Predictions of a model fitted to DFT for possibly hypothetical materials.

## Zr5Mn4Fe (P4/mmm)
ML-r²SCAN results
electrical resistivity at 300 K: 50 μΩ-cm

## Y5Be4In3Pt3 (P-62m)
ML-r²SCAN results
electrical resistivity at 300 K: 48 μΩ-cm

## La₃RuAg (Pnma, orthorhombic)
ML-PBEsol with spin–orbit coupling results
electrical resistivity at 300 K: 185 μΩ-cm

## Ca₂NiIr₂ (P-31m, trigonal)
ML-GGA-PBEsol results
electrical resistivity at 300 K: 21.9 μΩ-cm

## MgRuSn (Pnma, orthorhombic)
ML-r²SCAN results
electrical resistivity at 300 K: 38.2 μΩ-cm

## TbV₅Si₂Ni₇N (Cm, monoclinic)
ML-r²SCAN results
electrical resistivity at 300 K: 156 μΩ-cm

## SrCu₄Pt (P-6m2, hexagonal)
ML-r²SCAN results
electrical resistivity at 300 K: 9.6 μΩ-cm

## SrMg4Ir (Pmma)
ML-r²SCAN results
electrical resistivity at 300 K: 22.8 μΩ-cm

## Ta₂Nb₂Bi (P2/m, monoclinic)
ML-r²SCAN results
electrical resistivity at 300 K: 62 μΩ-cm

## CuSn₉ (P4/mmm, tetragonal)
ML-r²SCAN results
electrical resistivity at 300 K: 16.3 μΩ-cm

## ZrTi₆Al₂Te₁₂S₂ (Fmm2, orthorhombic)
ML-PBEsol with spin–orbit coupling results
electrical resistivity at 300 K: 151 μΩ-cm

## Sr₂Zn₄NiRh (Cmcm, orthorhombic)
ML-r²SCAN results
electrical resistivity at 300 K: 33.3 μΩ-cm

## Pd₂Tl₂In (P-3m1, trigonal)
ML-r²SCAN results
electrical resistivity at 300 K: 12.7 μΩ-cm

## Y₂Th₂Co₇B₈Pt (P4/mmm, tetragonal)
ML-r²SCAN results
electrical resistivity at 300 K: 26.2 μΩ-cm

## Pt₂AuAl (I4/mcm, tetragonal)
ML-PBEsol with spin–orbit coupling results
electrical resistivity at 300 K: 15.5 μΩ-cm

## ZrAlB (C2/c)
ML-r²SCAN results
electrical resistivity at 300 K: 17.1 μΩ-cm

## CaNiAl₂ (Cmcm, orthorhombic)
ML-r²SCAN results
electrical resistivity at 300 K: 14.6 μΩ-cm

## Nb₄SiC₃ MAX phase
ML-r²SCAN results
electrical resistivity at 300 K: 48 μΩ-cm

## EuMn2Al2GaGe3 (P2)
ML-GGA-PBEsol results
electrical resistivity at 300 K: 93 μΩ-cm

## SrZn12 (I4/mmm)
ML-r²SCAN results
electrical resistivity at 300 K: 11.3 μΩ-cm

## Ag₂SbTe₅ (P-1, triclinic)
ML-r²SCAN results
electrical resistivity at 300 K: 86 μΩ-cm

## Sr3La3Mg8In8 (C2221)
ML-PBEsol with spin–orbit coupling results
electrical resistivity at 300 K: 67 μΩ-cm

## ScHf₃Mo₂C₆ (R-3m, rhombohedral)
ML-r²SCAN results
electrical resistivity at 300 K: 100 μΩ-cm

## Ta5Ti12Ni8Se10S15 (P2/c)
ML-GGA-PBEsol results
electrical resistivity at 300 K: 145 μΩ-cm